Surrogate-model predictions for known or invented materials:

According to ML-r2SCAN shifted to the HSE06 gap, CaCuF₆ [C2/m, no. 12] has a photon energy at which the direct absorption coefficient reaches 1 μm⁻¹ of 2.1 eV.
At the ML-r2SCAN+rVV10 shifted to the HSE06 gap level, C₁₂Na₁₇BrOMg [P-1, no. 2] shows a photon energy at which the direct absorption coefficient reaches 1 μm⁻¹ of 2.0 eV.